# Values estimated by a neural network for real and hypothetical materials

* Na2AlB3H12 in R-3: ML-r2SCAN meta-GGA static permittivity 6.3
* InAsP (P content 12.5%)/AlGaSb (Al content 87.5%) heterojunction, strained to InAs0.75P0.25 (001): ML-HSE06 + spin-orbit coupling (remark: this method failed a lab check) electron barrier from the first layer into the second 1.2 eV